Estimates, from a fitted model

For each compound: ML-estimated band gap [electron volts]; ML-estimated Debye characteristic temperature [kelvin]
Cd2Bi2WBr2O7 | 2.98 230
triclinic Lu3Se4Cl (P-1) | 2.40 200
LiBi3PbS6 | 0.79 200
Na7P3S11 | 3.47 270
Bi3S2NO11 | 3.61 260
tetragonal Tl0.06K2.94AgSn3Se8 (P4/nbm) | 1.80 160
Ba2GeS2O2 | 3.79 250
Bi5S3Br3Cl6 | 2.08 150